Estimated by a model fitted to DFT

Formula  Method  Remark  Work of separation [J/m²]
SrSnO₃(010) [Pnma] covered by FeNi₃(100) [Pm3̄m]  ML-estimated r²SCAN+rVV10  this method failed a lab check: work of separation  2.59
P-6m2 TaN(10-11) on P63/mmc Mg(0001)  ML-estimated r²SCAN+rVV10  -  2.58
RuSe₂(100) [Pa3̄] covered by TiAlN₂(001) [P4/mmm] [rock salt (100)]  ML-estimated r²SCAN+rVV10  this method failed a lab check: work of separation  1.89
Co(100) [Fm3̄m] covered by Nb₅Ge₃(101) [I4/mcm]  ML-estimated r²SCAN+rVV10  -  4.12
Pm-3m ScPt3(110) on P6/mmm Li3N(10-10)  ML-estimated r²SCAN+rVV10  this method failed a lab check: work of separation  2.36
BaI₂(100) [Pnma] covered by Nb₃Sn(100) [Pm3̄n]  ML-estimated r²SCAN+rVV10  this method failed a lab check: work of separation  0.93
CaMg₂Bi₂(0001) [P3̄m1] covered by Pt₃Ge(101) [I4/mcm]  ML-estimated r²SCAN+rVV10  this method failed a lab check: work of separation  1.82
P63/m Ti3Se4(10-10) on I4/mmm TiAl3(101)  ML-estimated r²SCAN+rVV10  -  1.81
Pm-3m Pd3Sn(100) on Pm-3m LuMg(110)  ML-estimated r²SCAN+rVV10  -  4.09
BaSnF₆(112̄0) [R3̄] covered by Mo(100) [Im3̄m]  ML-estimated r²SCAN+rVV10  this method failed a lab check: work of separation  1.23
P63/mmc Ti2GaN(0001) on Pca21 HfO2(100)  ML-estimated r²SCAN+rVV10  this method failed a lab check: work of separation  3.1
SrMg₂As₂(0001) [P3̄m1] covered by Cu₃PSe₄(010) [Pmn2₁]  ML-estimated r²SCAN+rVV10  -  0.63